Estimated by a model fitted to DFT

At the ML-r²SCAN+rVV10 level, Mg(0001) on Al2O3(100) (β-gallia structure) (remark: this method failed a lab check: a work of adhesion's change between two substrates) shows a work of separation (WoS) of 0.33 J m⁻².